Properties predicted by machine learning

Hf3Pt4Sc (Pm) by ML-DFT-r2SCAN -> bulk elastic modulus 169 GPa